Approximate values from a learned model for possibly hypothetical materials.

Compound	Method	Remark	Formation energy per atom [eV per atom]
amorphous Ge37As17Se33S13	ML-r2SCAN+D3	a learned potential made the glass	-0.10
amorphous GeSiAs (atomic ratio Ge:Si:As = 37:55:8)	ML-r2SCAN+D3	a learned potential made the glass	-0.34
amorphous Si–Sr–Ti–O (22.3 at.% Si, 13.6 at.% Sr, 1.9 at.% Ti and 62.1 at.% O)	ML-r2SCAN	a learned potential made the glass	-3.10
amorphous Th48Si27Al25 oxide	ML-r2SCAN	a learned potential made the glass	-3.19
amorphous GeAsSbTeSe (atomic ratio Ge:As:Sb:Te:Se = 10:21:21:15:33)	ML-r2SCAN+D3	a learned potential made the glass	-0.04
amorphous GaGeTeO (atomic ratio Ga:Ge:Te:O = 15:27:49:9)	ML-r2SCAN+D3	a learned potential made the glass	-0.20
amorphous S35Se65	ML-r2SCAN+D3	a learned potential made the glass	0.07
amorphous Si–Mg–O–N (32.4 at.% Si, 4.8 at.% Mg, 48.9 at.% O and 13.8 at.% N)	ML-r2SCAN	a learned potential made the glass	-2.43
amorphous Si–Ti–Y–O–N (26.3 at.% Si, 7.5 at.% Ti, 3.8 at.% Y, 40.6 at.% O and 21.8 at.% N)	ML-r2SCAN	a learned potential made the glass	-2.31
amorphous Si–La–Sc–O–N (21 at.% Si, 10.5 at.% La, 6 at.% Sc, 54.4 at.% O and 8.1 at.% N)	ML-r2SCAN	a learned potential made the glass	-3.03
amorphous Mg–Al–Si–O (21.9 at.% Mg, 19.3 at.% Al, 2.6 at.% Si and 56.1 at.% O)	ML-r2SCAN	a learned potential made the glass	-2.98
amorphous SiSbSe (atomic ratio Si:Sb:Se = 11:28:61)	ML-r2SCAN+D3	a learned potential made the glass	-0.26
amorphous AsSbTeSeS (atomic ratio As:Sb:Te:Se:S = 53:6:4:30:7)	ML-r2SCAN+D3	a learned potential made the glass	0.03
amorphous Si–Sc–Al–O–N (25 at.% Si, 7 at.% Sc, 7 at.% Al, 40.2 at.% O and 20.7 at.% N)	ML-r2SCAN	a learned potential made the glass	-2.38
amorphous Si–Sr–Y–Al–O (29.4 at.% Si, 2.1 at.% Sr, 1.7 at.% Y, 1.4 at.% Al and 65.5 at.% O)	ML-r2SCAN	a learned potential made the glass	-3.00
amorphous Y48Ta45Si7 oxide	ML-r2SCAN	a learned potential made the glass	-3.29
amorphous SiAsTeSe (atomic ratio Si:As:Te:Se = 12:22:37:29)	ML-r2SCAN+D3	a learned potential made the glass	-0.04
amorphous Si–Mg–Sc–O (21.2 at.% Si, 13.5 at.% Mg, 3.8 at.% Sc and 61.5 at.% O)	ML-r2SCAN	a learned potential made the glass	-3.00
amorphous K–Si–Sr–O (32.5 at.% K, 14.7 at.% Si, 3.6 at.% Sr and 49.2 at.% O)	ML-r2SCAN	a learned potential made the glass	-2.56
amorphous Ta42La37Si21 oxynitride with 16% N	ML-r2SCAN	a learned potential made the glass	-2.93
amorphous As59La41 oxynitride with 21% N	ML-r2SCAN	a learned potential made the glass	-2.31
amorphous Si84La12Sr4 oxynitride with 10% N	ML-r2SCAN	a learned potential made the glass	-2.80
amorphous As51Y25Al24 oxide	ML-r2SCAN	a learned potential made the glass	-2.67
amorphous SiAsTeS (atomic ratio Si:As:Te:S = 15:38:17:30)	ML-r2SCAN+D3	a learned potential made the glass	-0.16
amorphous Ge18As23S59	ML-r2SCAN+D3	a learned potential made the glass	-0.17
amorphous As46Sc42Y12 oxide	ML-r2SCAN	a learned potential made the glass	-2.82
amorphous Si–Sr–Ti–O–N (25.1 at.% Si, 11.9 at.% Sr, 1.5 at.% Ti, 54.1 at.% O and 7.4 at.% N)	ML-r2SCAN	a learned potential made the glass	-2.83
amorphous Si–La–Sr–O (15.9 at.% Si, 12.8 at.% La, 10.1 at.% Sr and 61.2 at.% O)	ML-r2SCAN	a learned potential made the glass	-3.34
amorphous C43Se57	ML-r2SCAN+D3	a learned potential made the glass	-0.32
amorphous GeSiSb (atomic ratio Ge:Si:Sb = 10:86:4)	ML-r2SCAN+D3	a learned potential made the glass	-0.43
amorphous Si–Y–O–N (29.8 at.% Si, 7.5 at.% Y, 46.4 at.% O and 16.3 at.% N)	ML-r2SCAN	a learned potential made the glass	-2.53
amorphous Al–Si–Mg–O (18 at.% Al, 12.5 at.% Si, 8.6 at.% Mg and 60.8 at.% O)	ML-r2SCAN	a learned potential made the glass	-3.01